About these data: all values are estimated by a machine-learned model of the named method and are neither calculated nor measured. Some random noise has been added.

Within the estimated HSE06 approximation, the binding energy (positive if they attract) (between neutral defects) for Cr on Ti's site next to interstitial Nb in rutile TiO2 (P42/mnm) takes the value about 3.7 eV.
Our estimated HSE06 estimate of the binding energy for neutral pair from neutral constituents (positive if bound) for a vacancy–Li defect pair (Vac_Ce–Li_Ce) in ceria (CeO₂) (Fm-3m) is -0.8 eV.
[estimated HSE06] The pairing energy (neutral defects, energy released on pairing) for the As_Ti–Cl_i pair in rutile TiO2 (P4_2/mnm) is about 2.7 eV.
In the case of the Pt-Ta pair (Pt_Si–Ta_Si) in diamond cubic Si, the binding energy (positive if they attract) (between neutral defects) from estimated HSE06 is 2.3 eV.
The estimated r²SCAN+rVV10 data give the work of adhesion (energy per area to part the interface into relaxed surfaces, leaving the impurity where the energy is lower) for the Be(0001)/B-terminated NbB2(0001) (aluminium diboride structure) interface after the addition of S at 0.62 monolayer coverage (remark: this method has passed no lab check, and failed one on pairs that react) as 1.4 J/m^2.
If estimated r²SCAN+rVV10 is used for Pt(001) on La2SiO5(100) (X1 oxyorthosilicate structure) with 8.6e14 Zr atoms per square centimetre trapped beneath the film (remark: this method failed a lab check: a work of adhesion's change between two substrates), the resulting relaxed separation energy per unit area is about 1.6 J/m^2.
For one Ti atom in an interstitial position trapped by a vacancy whose nearest neighbours include four As in diamond cubic Si (Fd-3m) (remark: all defects neutral), the incremental interstitial binding energy expected from estimated HSE06 is 1.1 eV.
Our estimated HSE06 estimate of the binding energy Eb for neutral pair from neutral constituents (energy released on pairing) for an antimony–nitrogen defect pair (Sb_In–N_i) in zinc-blende InP is 1.7 eV.
